Properties predicted by machine learning for known or invented materials:

amorphous Si42Zr33W25 oxide
functional: ML-r²SCAN+rVV10
remark: a learned potential made the glass
material density: 4.17 g cm⁻³

triclinic Bi4Nb2O11 (space group P-1, No. 2), (221) slab, from the bulk band edges
functional: ML-r2SCAN
valence band maximum below the vacuum level: 6.27 eV

hexagonal Hf3In3Pd2 (space group P-62m, No. 189), (11-21) slab
functional: ML-r2SCAN
work function Φ: 4.23 eV

orthorhombic Cs2P2S6Sn (space group Immm, No. 71)
functional: ML-r²SCAN+rVV10
effective mass of holes: 1.45 m_e

CoSi2(111) [Fm-3m] on an YPO4(110) [I4_1/amd] substrate, lattice match 2
functional: ML-r²SCAN+rVV10
remark: this method failed a lab check
work of separation: 0.67 J/m^2

tetragonal Co2Ge3Nb3 (space group P4/mmm, No. 123)
functional: ML-r2SCAN
plasma frequency: 2.20 eV

monoclinic yttrium cyanamide (Y2(CN2)3) (space group C2/m, No. 12), H at an interstitial site
functional: ML-r²SCAN with HSE06 band edges
remark: further charges may be stable
(0/-1) CTL above the VBM: 2.46 eV

hexagonal tungsten sulfide selenide (WSeS) (space group P-6m2, No. 187), F incorporated on the Se sublattice
functional: ML-DD-RSH-CAM
remark: further charges may be stable
(+1/0) CTL above the VBM: 0.92 eV

orthorhombic Ca3SeSi (space group Imma, No. 74), Ca–Si antisite pair, charge: 0
functional: ML-r2SCAN
formation energy of a close antisite pair: 5.71 eV

Ti5RhSb2 (space group I4/mcm), neutral Ti vacancy, Ti-rich
functional: ML-LDA
defect formation enthalpy ΔH_f: 1.13 eV

Zn2SnO4 (space group Cmmm), Ge on Sn's site
functional: ML-HSE06
remark: further charges may be stable
(0/-1) CTL above the VBM: 2.86 eV

TaW on top of Al2O3, interfacial oxygen 7 nm⁻²
functional: ML-r2SCAN
remark: a learned potential made the glass
ideal work of separation with unrelaxed surfaces: 1.99 J/m^2

tetragonal As4SiSnZn2 (space group I-4, No. 82), Se incorporated on the As sublattice, at the chemical potential limit most favorable to the defect
functional: ML-r²SCAN with HSE06 band edges
remark: further charges may be stable
defect formation energy at mid-gap: 0.85 eV

Sc2PtSi3 (space group C2/c)
functional: ML-PBEsol
bulk modulus B_0: 129 GPa

monoclinic Ag2CdGeSeTe3 (space group Cm, No. 8), Y incorporated on the Cd sublattice
functional: ML-HSE06
remark: further charges may be stable
(+1/0) CTL above the VBM: 0.65 eV

CaPt2GaSn (space group P4/nmm)
functional: ML-r2SCAN
plasma frequency: 4.80 eV

Ti3Ga/Si(111) Schottky contact
functional: ML-r2SCAN
areal energy density of the interface: -0.03 J/m^2

monoclinic Cu4HgK4Se4Te6Tl2 (space group C2, No. 5), (20-1) slab
functional: ML-r²SCAN+rVV10
surface energy: 0.35 J/m^2

orthorhombic Ag2CaCl8Sn2 (space group Pnn2, No. 34)
functional: ML-HSE06
predicted band gap: 3.63 eV

triclinic Cu3GaO3 (space group P1, No. 1), Ga vacancy diffusion, path: the easiest
functional: ML-r²SCAN on a learned potential's paths
migration energy barrier: 0.99 eV

In0.5Ga0.5As0.0625Sb0.9375/In0.875Al0.125P on GaAs(110)
functional: ML-HSE06 + SOC
remark: this method failed a lab check
electron barrier from the first layer into the second layer: 0.38 eV

monoclinic CuGeTe4TlZn (space group Cm, No. 8), neutral missing Ge atom, Ge-rich limit
functional: ML-r²SCAN+rVV10
defect formation enthalpy ΔH_f: 1.07 eV

orthorhombic rhodium ditelluride (RhTe2) (space group Pnnm, No. 58)
functional: ML-r²SCAN, quasi-harmonic to first order
r2SCAN-calculated average linear thermal expansivity at T = 300 K: 11.0 ppm/K

cubic CaHfO6SrTi (space group F-43m, No. 216)
functional: ML-HSE06
predicted band gap: 4.14 eV